Estimated by a model fitted to DFT

When C_i–Ga_Si in alpha-quartz silica (P3221) is calculated with surrogate DFT-HSE06, the binding energy E_b for (Ga_Si–C_i)[0] from Ga_Si[−] + C_i[+] (positive = bound) is 1.67 eV.